Estimates, from a fitted model

compound | ML-estimated tensile modulus [GPa]
Zr<sub>3</sub>SiC<sub>2</sub> is 300
CsC<sub>4</sub>O<sub>3</sub>N<sub>2</sub>H<sub>4</sub>Br<sub>0.6</sub>Cl<sub>0.4</sub> is 15
Ti<sub>0.8</sub>In<sub>0.2</sub> is 130
Ti<sub>0.89</sub>In<sub>0.11</sub> is 130
ZrN<sub>2</sub> is 420
Pt<sub>0.73</sub>Rh<sub>0.27</sub> is 220
Mn2.76InFe0.24N is 160
TiTa<sub>4</sub>C<sub>5</sub> is 524
Fe<sub>0.75</sub>Mn<sub>2.25</sub>PdN<sub>0.89</sub> is 200
LiHoSn is 100
Er<sub>2</sub>Si<sub>1.92</sub>Ge<sub>0.08</sub>O<sub>7</sub> is 180
Co<sub>1.03</sub>Ni<sub>2.97</sub> is 220
AgHg<sub>3</sub>N is 42
Mn<sub>2</sub>PtSi<sub>2</sub> is 190
Fe0.9Rh0.1 is 190
cubic Ti<sub>0.36</sub>V<sub>0.21</sub>Nb<sub>0.0215</sub>CTa<sub>0.4085</sub> (space group Fm-3m) is 500
Yb<sub>2</sub>EuDy<sub>2</sub>Ge<sub>2</sub>O<sub>11</sub> is 160
Sc<sub>2</sub>Sn<sub>2</sub>O<sub>7</sub> is 270
ErGe2Ir2 is 160
CrNbSe<sub>4</sub> is 67
VC<sub>0.67</sub>N<sub>0.33</sub> is 450
BCCr<sub>2</sub> is 440
trigonal Mg<sub>2</sub>Al<sub>2</sub>S<sub>5</sub> (space group P-3m1) is 72
Ta<sub>7</sub>Mn<sub>6</sub> is 280
Eu<sub>3</sub>CoC<sub>3</sub> is 90
N0.2Ru0.8 is 310
triclinic EuCuW<sub>2</sub>O<sub>8</sub> (space group P-1) is 110
LiNdSi is 100
Ni<sub>0.8</sub>Cu<sub>0.2</sub> is 200
hexagonal Ti<sub>4</sub>InN<sub>3</sub> (space group P6<sub>3</sub>/mmc) is 280
Ni<sub>0.08</sub>Co<sub>1.92</sub>B is 280
Ba(BC)2 (space group I4/mcm) is 190